Estimates for ideal, clean interfaces

Within ML-r2SCAN+rVV10, Pm-3m ScRh3(100) on P6/mmm LaZn5(0001) is found to have an ideal work of separation (W_sep) of 4.15 J m⁻². a R-3c InBO3(10-11)/R-3 ZnPtF6(01-12) junction was studied in ML-r2SCAN+rVV10, where its ideal work of separation (W_sep) equals 0.52 J m⁻². a Fm-3m Ni(111)/I-42d CuGaS2(101) junction was studied in ML-r2SCAN+rVV10 (remark: this method failed a lab check: work of separation), where its ideal work of separation (W_sep) equals 1.97 J m⁻². a Pm-3m LaPd3(100)/Cmcm Sr3Sn2O7(100) junction was studied in ML-r2SCAN+rVV10 (remark: this method failed a lab check: work of separation), where its ideal work of separation (W_sep) equals 1.91 J m⁻². a Fm-3m Pt(100)/P4/mmm FeNi(100) junction was studied in ML-r2SCAN+rVV10, where its ideal work of separation (W_sep) equals 5.33 J m⁻². Within ML-r2SCAN+rVV10, Ibam Ba2ZnSb2(110) on R-3m RbSmSe2(10-14) is found to have an ideal work of separation (W_sep) of 0.44 J m⁻². Within ML-r2SCAN+rVV10, a Fm-3m Ca(110)/P4/nmm TmOI(001) junction (remark: this method failed a lab check: work of separation) is found to have an ideal work of separation (W_sep) of 0.86 J m⁻². Within ML-r2SCAN+rVV10, Ce(111)/MoB2(10−14) (remark: this method has passed no lab check, and failed one on pairs that react) is found to have a separation work of 3.51 J m⁻². Within ML-r2SCAN+rVV10, Pm-3n V3Ge(100) on Pm-3m Ni3Ge(100) is found to have an ideal work of separation (W_sep) of 4.87 J m⁻². a P6_3/mmc Ta4AlC3(0001)/Fm-3m Rb2Te(111) junction was studied in ML-r2SCAN+rVV10 (remark: this method failed a lab check: work of separation), where its ideal work of separation (W_sep) equals 0.96 J m⁻². Within ML-r2SCAN+rVV10, a Pnma NdScO3(001)/F-43m ZnSe(110) junction is found to have an ideal work of separation (W_sep) of 1.19 J m⁻². Within ML-r2SCAN+rVV10, a R-3m Y2C(0001)/F-43m ZnTe(100) junction (remark: this method failed a lab check: work of separation) is found to have an ideal work of separation (W_sep) of 1.87 J m⁻². Within ML-r2SCAN+rVV10, an I4/mmm K2MgH4(001)/Pbam Bi2Al4O9(001) junction is found to have an ideal work of separation (W_sep) of 0.45 J m⁻². Within ML-r2SCAN+rVV10, Hf(0001) on BaO(110) (rock salt structure) (remark: this method failed a lab check: a work of adhesion's change between two substrates) is found to have a separation work of 2.11 J m⁻². Within ML-r2SCAN+rVV10, R-3m SrCN2(01-12) on Pm-3m ScF3(100) is found to have an ideal work of separation (W_sep) of 0.91 J m⁻². P63/mcm Zr5Si3(0001) on F-43m ZnSe(111)A was studied in ML-r2SCAN+rVV10 (remark: this method failed a lab check: work of separation), where its ideal work of separation (W_sep) equals 2.42 J m⁻².